Estimates, from a fitted model

For each compound: ML-estimated band gap E_g [eV]; ML-estimated ΔH_f [eV/atom]; ML-estimated electronic permittivity
Rb<sub>2</sub>Si<sub>2</sub>Hg<sub>3</sub>S<sub>8</sub> [Aea2, orthorhombic] = 2.8 -0.80 4.9
Cu<sub>5</sub>N<sub>2</sub> = 1.2 0.28 10
RbYAs2O7 = 5.0 -2.28 2.8
Ce<sub>3</sub>Ni<sub>0.98</sub>Pt<sub>0.02</sub>GaS<sub>7</sub> = 1.6 -1.81 6.1
Ba<sub>2</sub>BrN [Pna2<sub>1</sub>, orthorhombic] = 1.9 -1.50 4.8
EuErAgS3 = 2.0 -1.86 6.3
Si0.99Sn0.01As2 = 1.0 -0.14 12
MoSe<sub>1.2</sub>Te<sub>0.8</sub> = 1.3 -0.58 15
HgS<sub>0.8</sub>O<sub>0.2</sub> = 1.8 -0.30 7.1
Co2.7Ni0.3O4 = 1.4 -1.33 6.7
AgPrSe<sub>2</sub>F<sub>6</sub> [C2/c, monoclinic] = 3.5 -2.41 2.9
GdOSbS<sub>0.6</sub>Se<sub>1.4</sub> = 0.8 -1.74 14
K<sub>0.6</sub>Li<sub>0.4</sub>GaTe<sub>2</sub> = 1.5 -0.78 6.7
Cs<sub>10</sub>O<sub>17</sub>Sn<sub>4</sub>Zn<sub>4</sub> = 3.8 -1.84 3.2
EuMn2N2 = 0.75 -0.84 11
CoTiNd<sub>2</sub>O<sub>6</sub> = 1.7 -3.17 4.8